Machine-learning estimates for materials that may not exist (not first-principles results).

When Ge and Cu on each other's sites in Cu5Si2Ge3O15 in P-1 (charge: 0) is calculated with ML-r²SCAN, the ΔE for site exchange of a nearby atom pair is 2.64 eV.
When the Fe_Y–Y_Fe double antisite in Ni$_{4}$FeY in P-6m2, No. 187 (charge: 0) is calculated with ML-r²SCAN, the ΔE for site exchange of a nearby atom pair is 2.38 eV.
When Co and Ge on each other's sites in Co7Ge4 in P63/mmc (charge: 0) is calculated with ML-r²SCAN, the ΔE for site exchange of a nearby atom pair is 0.97 eV.
When Ga and As on each other's sites in GaAs in I-42d (charge: 0) is calculated with ML-r²SCAN, the ΔE for site exchange of a nearby atom pair is 2.23 eV.
When the Al_Mn–Mn_Al double antisite in Al$_{5}$Mn$_{3}$ in I4/mmm, No. 139 (charge: 0) is calculated with ML-r²SCAN, the ΔE for site exchange of a nearby atom pair is 0.35 eV.
We ran ML-r²SCAN on the Ag_Ge–Ge_Ag double antisite in Ag$_{6}$GeO$_{8}$Cr in I4$_{1}$/amd, No. 141 (charge: 0) and found that its ΔE for site exchange of a nearby atom pair is 4.04 eV.
When N and H on each other's sites in C13H13NOS in P21 (charge: 0) is calculated with ML-r²SCAN, the ΔE for site exchange of a nearby atom pair is 0.33 eV.
When Ga and B on each other's sites in GaHg3B26As33 in C2 (charge: 0) is calculated with ML-r²SCAN, the ΔE for site exchange of a nearby atom pair is 0.54 eV.
When Zn and V on each other's sites in ZnV2TeO7 in P-1 (charge: 0) is calculated with ML-r2SCAN+U, the ΔE for site exchange of a nearby atom pair is 1.15 eV.
We ran ML-r²SCAN on Te and Er on each other's sites in Er5Rh2Te2 in Cmce (charge: 0) and found that its ΔE for site exchange of a nearby atom pair is 3.45 eV.
We ran ML-r²SCAN on Co and Sc on each other's sites in ScCo6Ga5 in Cmmm (charge: 0) and found that its ΔE for site exchange of a nearby atom pair is 0.74 eV.
When Pd and Sn on each other's sites in V12PdSn3 in Pmmm (charge: 0) is calculated with ML-r²SCAN, the ΔE for site exchange of a nearby atom pair is 0.37 eV.
We ran ML-r²SCAN on the Y_Cu–Cu_Y double antisite in Cu$_{2}$Sc$_{3}$Y$_{3}$O$_{10}$ in C2/m, No. 12 (charge: 0) and found that its ΔE for site exchange of a nearby atom pair is 2.86 eV.
We ran ML-r²SCAN on the Cu_Zn–Zn_Cu double antisite in Al$_{2}$ZnCu$_{2}$S$_{5}$ in Cm, No. 8 (charge: 0) and found that its ΔE for site exchange of a nearby atom pair is 0.02 eV.
We ran ML-r²SCAN on the Ag_Ge–Ge_Ag double antisite in Ag$_{8}$Ge in I4/mmm, No. 139 (charge: 0) and found that its ΔE for site exchange of a nearby atom pair is -0.11 eV.
We ran ML-r2SCAN+rVV10 on the Si_Ge–Ge_Si double antisite in GaAl$_{3}$Si$_{16}$Ge$_{8}$As$_{4}$ in Pmm2, No. 25 (charge: 0) and found that its ΔE for site exchange of a nearby atom pair is -0.17 eV.
We ran ML-r²SCAN on the Hf_C–C_Hf double antisite in Al$_{2}$TiHfC$_{2}$ in Pbca, No. 61 (charge: 0) and found that its ΔE for site exchange of a nearby atom pair is 6.87 eV.
When the Ge–Pd exchange defect in HoPd2Ge2 in I4/mmm (charge: 0) is calculated with ML-r²SCAN, the ΔE for site exchange of a nearby atom pair is 1.57 eV.
When Ra and Mn on each other's sites in Ra2MnWO6 in Fm-3m (charge: 0) is calculated with ML-r2SCAN+U, the ΔE for site exchange of a nearby atom pair is 3.41 eV.
We ran ML-r2SCAN+rVV10 on the P_Sb–Sb_P double antisite in ordered AlSb$_{0.5}$P$_{0.5}$ in I-42d, No. 122 (charge: 0) and found that its ΔE for site exchange of a nearby atom pair is 0.01 eV.
We ran ML-r2SCAN+rVV10 on the Cd_Zn–Zn_Cd double antisite in ZnCdMgAs$_{2}$ in I4$_{1}$/acd, No. 142 (charge: 0) and found that its ΔE for site exchange of a nearby atom pair is 0.37 eV.
We ran ML-r2SCAN+rVV10 on the S_Te–Te_S double antisite in Ge$_{4}$Te$_{2}$SO in Fdd2, No. 43 (charge: 0) and found that its ΔE for site exchange of a nearby atom pair is -0.20 eV.
We ran ML-r²SCAN on Si/Nd site exchange in neodymium disilicate (Nd2Si2O7) in C2/m (charge: 0) and found that its ΔE for site exchange of a nearby atom pair is 4.96 eV.
When the In_Ga–Ga_In double antisite in ordered Ga$_{0.25}$In$_{0.75}$N in Pm, No. 6 (charge: 0) is calculated with ML-r²SCAN, the ΔE for site exchange of a nearby atom pair is -0.28 eV.
We ran ML-r²SCAN on the Ge_K–K_Ge double antisite in NaK$_{3}$Ge$_{4}$O$_{6}$ in R3, No. 146 (charge: 0) and found that its ΔE for site exchange of a nearby atom pair is 2.96 eV.
We ran ML-r2SCAN+U on the Zn_Fe–Fe_Zn double antisite in Fe$_{2}$Zn$_{2}$O$_{5}$ in Pnma, No. 62 (charge: 0) and found that its ΔE for site exchange of a nearby atom pair is 0.59 eV.
When the Co_Si–Si_Co double antisite in ThCr2Si2-type Co$_{2}$PuSi$_{2}$ (charge: 0) is calculated with ML-r²SCAN, the ΔE for site exchange of a nearby atom pair is 2.39 eV.
We ran ML-r²SCAN on the Y_Lu–Lu_Y double antisite in Ni$_{2}$Lu$_{18}$Y$_{3}$O$_{40}$ in Cmcm, No. 63 (charge: 0) and found that its ΔE for site exchange of a nearby atom pair is -0.13 eV.
When the Gd_Y–Y_Gd double antisite in YGd$_{7}$O$_{12}$ in I2$_{1}$2$_{1}$2$_{1}$, No. 24 (charge: 0) is calculated with ML-r²SCAN, the ΔE for site exchange of a nearby atom pair is -0.03 eV.
When the Pd_Y–Y_Pd double antisite in RuPdYO$_{5}$ in Pbam, No. 55 (charge: 0) is calculated with ML-r²SCAN, the ΔE for site exchange of a nearby atom pair is 2.00 eV.
We ran ML-r2SCAN+rVV10 on Al and In on each other's sites in InAlSb2 in P-4m2 (charge: 0) and found that its ΔE for site exchange of a nearby atom pair is -0.03 eV.
When the Sc_Ho–Ho_Sc double antisite in ScHo$_{3}$Li$_{4}$Te$_{8}$ in R-3m, No. 166 (charge: 0) is calculated with ML-r2SCAN+rVV10, the ΔE for site exchange of a nearby atom pair is -0.08 eV.